# Estimates from a network trained on simulations for known or invented materials

ML-r²SCAN predicts that ThGaZn (P63/mmc, no. 194) has a shear elastic modulus of 61 GPa.
ML-r²SCAN gives CdS(10-10) with a Pd2Ge overlayer an interfacial energy γ of 1.05 J m⁻².
ML-r²SCAN gives the (111) facet of Ir2Ga3Si (Pn-3m, no. 224) a surface energy γ of 1.10 J m⁻².
ML-HSE gives C6H8BKN4 (Cmc21, no. 36) a predicted E_gap of 6.05 eV.
ML-HSE06 with spin–orbit coupling gives Cd0.1875Mg0.8125Se/Al0.875Ga0.125As on InP(001) (remark: this method failed a lab check) a valence band step from Al0.875Ga0.125As to Cd0.1875Mg0.8125Se of -1.36 eV.
ML-RPBE gives the (210) facet of NdCu2Zn9 (I41/amd, no. 141) a RPBE ΔE_ads(*H) of -0.27 eV.
ML-r²SCAN gives the (11-20) facet of Hf2SnN (R3m, no. 160) a surface energy γ of 1.53 J m⁻².
ML-r²SCAN+rVV10 predicts that amorphous Ti69Co22Mo9 oxide (remark: a learned potential made the glass) has a per-atom formation energy of -2.91 eV atom⁻¹.
ML-r²SCAN+rVV10 with HSE06 band edges gives single-layer PbI2 in contact with HfSiS (remark: this method failed a lab check) a Schottky barrier height for electrons of 0.48 eV.
ML-r²SCANh gives LaAg2Ti2NO9 (Fmmm, no. 69) (remark: without LO-TO splitting) a highest Γ-point phonon frequency of 1128 1/cm.
ML-r²SCAN+rVV10 with HSE06 band edges predicts that the trigonal SrZn2P2(0001)/hexagonal InGaO3(10-12) interface has a valence band step from InGaO3 to SrZn2P2 of 3.34 eV.
an ML model of the study of adsorption in HSE06 (starting from r²SCAN's structures) predicts that the (201) facet of RuSeO4 (Cmcm, no. 63) has a ΔE_ads(CO) at the HSE06 level of -1.98 eV.